Estimates for ideal, clean interfaces

Hf3Ge2(111) grown on Co2Si(001) / ML-predicted r2SCAN+rVV10 / work of separation: 4.09 J/m²
R-3m As(0001) on P63/mmc WS2(0001) / ML-predicted r2SCAN+rVV10 (remark: this method failed a lab check: work of separation) / work of separation: 0.32 J/m²
Fm-3m PrH2(110) on Cmcm ZrGe2(001) / ML-predicted r2SCAN+rVV10 / work of separation: 1.49 J/m²
NbGa3(001) grown on KBr(100) / ML-predicted r2SCAN+rVV10 (remark: this method failed a lab check: work of separation) / work of separation: 0.34 J/m²
hexagonal C(0001) grown on CoSi2(110) / ML-predicted r2SCAN+rVV10 / work of separation: 0.35 J/m²
Pm-3m Ti3InN(100) on P-3m1 Ti2O(0001) / ML-predicted r2SCAN+rVV10 / work of separation: 4.15 J/m²
TbMg(100) grown on TaSb2(001) / ML-predicted r2SCAN+rVV10 / work of separation: 2.97 J/m²
MoB(001) grown on YPtSb(100) / ML-predicted r2SCAN+rVV10 (remark: this method failed a lab check: work of separation) / work of separation: 2.2 J/m²
Ti5Si3(10-11) grown on Pd3Te2(010) / ML-predicted r2SCAN+rVV10 / work of separation: 3.47 J/m²
Nb3Sn(100) grown on Hf2Ge(101) / ML-predicted r2SCAN+rVV10 / work of separation: 3.75 J/m²
Fm-3m Pt(111) on P3121 IrGe4(10-10) / ML-predicted r2SCAN+rVV10 / work of separation: 3.35 J/m²
AlSb(100) grown on PtAs2(100) / ML-predicted r2SCAN+rVV10 / work of separation: 1.52 J/m²
I4/mmm Y2BiO2(101) on Pm-3m ZrRh3(100) / ML-predicted r2SCAN+rVV10 / work of separation: 2.07 J/m²
LaMg3(110) grown on Dy2O3(110) / ML-predicted r2SCAN+rVV10 (remark: this method failed a lab check: work of separation) / work of separation: 1.57 J/m²
YRh2(111) grown on SrTiO3(100) / ML-predicted r2SCAN+rVV10 (remark: this method failed a lab check: work of separation) / work of separation: 2.26 J/m²
MgO(110) (rock salt type)/Zn(0001) interface / ML-predicted r2SCAN+rVV10 (remark: this method failed a lab check: a work of adhesion's change between two substrates) / work of separation: 1.47 J/m²
HfGeO4(112) (scheelite type)/Ni(111) interface / ML-predicted r2SCAN+rVV10 (remark: this method failed a lab check: a work of adhesion's change between two substrates) / work of separation: 2.01 J/m²
Ni3P(101) grown on Au(111) / ML-predicted r2SCAN+rVV10 / work of separation: 2.44 J/m²
Nb2GaC(0001) grown on ZnSb(100) / ML-predicted r2SCAN+rVV10 (remark: this method failed a lab check: work of separation) / work of separation: 3.01 J/m²
HoTl(110) grown on HgCdTe2(112) [zincblende (110)] / ML-predicted r2SCAN+rVV10 (remark: this method failed a lab check: work of separation) / work of separation: 1.44 J/m²
P21/m V2O5(001) on Fm-3m HfO2(111) / ML-predicted r2SCAN+rVV10 / work of separation: 0.5 J/m²
ErMg(100) grown on Ta5N6(10-10) / ML-predicted r2SCAN+rVV10 / work of separation: 4.69 J/m²
Hf2Si(001) grown on YMg(111) / ML-predicted r2SCAN+rVV10 / work of separation: 2.64 J/m²
Fd-3m C(111) on I4/mmm Ba2ZrO4(001) / ML-predicted r2SCAN+rVV10 / work of separation: 0.24 J/m²
AgMg(110) on MgAl2O4(001) (spinel structure) / ML-predicted r2SCAN+rVV10 (remark: this method failed a lab check: a work of adhesion's change between two substrates) / work of separation: 0.53 J/m²
Fm-3m Ir2P(110) on Fd-3m YNi2(110) / ML-predicted r2SCAN+rVV10 / work of separation: 4.31 J/m²
Ag3PSe4(010) grown on La2O2S(0001) / ML-predicted r2SCAN+rVV10 / work of separation: 0.57 J/m²
P-31m Ta2N(10-10) on P63mc GaN(10-10) / ML-predicted r2SCAN+rVV10 (remark: this method failed a lab check: work of separation) / work of separation: 3.14 J/m²
Ru(10-11) grown on SrHg(111) / ML-predicted r2SCAN+rVV10 / work of separation: 2.62 J/m²
AgYTe2(001) grown on zinc-blende BN(100) / ML-predicted r2SCAN+rVV10 / work of separation: 0.83 J/m²
Cmcm SrSn(111) on P-6m2 MoP(10-10) / ML-predicted r2SCAN+rVV10 / work of separation: 1.72 J/m²
P2/c Lu2WO6(101) on P42/nmc HfO2(001) / ML-predicted r2SCAN+rVV10 / work of separation: 1.9 J/m²